Predictions of a model fitted to DFT

With ML-r2SCAN meta-GGA, we obtain for the interchange of one Ga atom and one Nd atom in Nd₅Ga₂ [C2/c, no. 15] (charge: 0) a formation energy of a pair of neighbouring anti-site defects of 1.92 eV.
Calculations on GeSb₂Se₇ [P4̄m2, no. 115] with ML-r2SCAN+rVV10 yield a predicted energy band gap of 0.19 eV.